Surrogate-model predictions

Task: estimate the ML-HSE06 result for migration of the $\mathrm{Cr_{Si}}$–$\mathrm{Va_{Si}}$ pair in silicon carbide in P6$_3$mc (4H, -2 charge state).
Answer: migration barrier 3.9 eV

Q: What does surrogate HSE06 give for Co in an interstitial position complexed with an O substitutional in carbon in Fd$\bar{3}$m (remark: shallow levels aren't counted)?
A: The donor level (0/+) above E$_v$ is 2.12 eV.

Task: estimate the estimated HSE06 result for Na substituting for Al complexed with N substituting for O in theta-aluminum oxide.
Answer: complex binding energy for neutral defects (positive = bound) 2.4 eV

Task: estimate the ML-predicted HSE06 result for Y substituting for Ti complexed with Be substituting for Ti in anatase titania in I4$_1$/amd.
Answer: complex binding energy for ($\mathrm{Be_{Ti}}$-$\mathrm{Y_{Ti}}$)$^{0}$ formed from $\mathrm{Be_{Ti}}^{0}$ + $\mathrm{Y_{Ti}}^{0}$ (positive = bound) 1.13 eV

Task: estimate the ML-estimated HSE06 result for Ta on Ca's site next to interstitial F in CaF2 in Fm-3m.
Answer: complex binding energy for ($\mathrm{Ta_{Ca}}$-$\mathrm{F_{i}}$)$^{-}$ formed from $\mathrm{Ta_{Ca}}^{0}$ + $\mathrm{F_{i}}^{-}$ (positive = bound) 0.33 eV

Q: What does ML-HSE06 give for a vacancy of Al next to interstitial C in rhombohedral LaAlO3 in R-3c (remark: shallow levels aren't counted)?
A: The transition level (-/+) below E$_c$ is 2.14 eV.

Q: What does ML-predicted HSE06 give for Cu on Zn's site next to Zn on O's site in wurtzite ZnO in P63mc?
A: The complex binding energy for ($\mathrm{Cu_{Zn}}$-$\mathrm{Zn_{O}}$)$^{2+}$ formed from $\mathrm{Cu_{Zn}}^{0}$ + $\mathrm{Zn_{O}}^{2+}$ (positive = bound) is 1.15 eV.

Q: What does ML-predicted HSE06 give for Pd on Si's site next to Pd on Si's site in diamond cubic Si in Fd-3m?
A: The complex binding energy for ($\mathrm{Pd_{Si}}$-$\mathrm{Pd_{Si}}$)$^{2+}$ formed from $\mathrm{Pd_{Si}}^{+}$ + $\mathrm{Pd_{Si}}^{+}$ (positive = bound) is 0.89 eV.

Task: estimate the ML-estimated HSE06 result for Sn substituting for Hf complexed with Al substituting for Hf in polar orthorhombic hafnia in Pca2$_1$.
Answer: complex binding energy for ($\mathrm{Al_{Hf}}$-$\mathrm{Sn_{Hf}}$)$^{3-}$ formed from $\mathrm{Al_{Hf}}^{-}$ + $\mathrm{Sn_{Hf}}^{2-}$ (positive = bound) 0.18 eV

Task: estimate the estimated HSE06 result for F in an interstitial position complexed with Cr in an interstitial position in IGZO in P2/m (alloy in an ordered configuration) (remark: shallow levels aren't counted).
Answer: double donor level (+/2+) below E$_c$ 1.35 eV

Q: What does estimated HSE06 give for Co in an interstitial position complexed with Na substituting for Ga in monoclinic gallium(III) oxide (remark: shallow levels aren't counted)?
A: The donor level (0/+) above E$_v$ is 0.91 eV.

Q: What does ML-predicted r2SCAN give for Ge migration by the vacancy mechanism in NiSi in Pnma (orthorhombic, on Ni's site, paired with a vacancy of Ni)?
A: The migration barrier is 2.38 eV.

Q: What does ML-r2SCAN give for $\mathrm{Mn_{i}}$ migration in zinc telluride (neutral)?
A: The migration barrier is 0.45 eV.

Q: What does surrogate r2SCAN give for migration of the $\mathrm{Na_{Y}}$–$\mathrm{Va_{Y}}$ pair in yttrium oxyfluoride in R$\bar{3}$m (rhombohedral, -5 charge state)?
A: The migration barrier is 2.72 eV.

Task: estimate the ML-HSE06 result for a vacant Ga site complexed with Hf substituting for Ga in gallium(III) arsenide.
Answer: complex binding energy for Fermi level at the conduction band minimum (positive = bound) 1.06 eV

Task: estimate the ML-predicted HSE06 result for P on O's site next to Te on O's site in bixbyite In2O3 in Ia-3.
Answer: complex binding energy for ($\mathrm{P_{O}}$-$\mathrm{Te_{O}}$)$^{-}$ formed from $\mathrm{P_{O}}^{-}$ + $\mathrm{Te_{O}}^{0}$ (positive = bound) 0.34 eV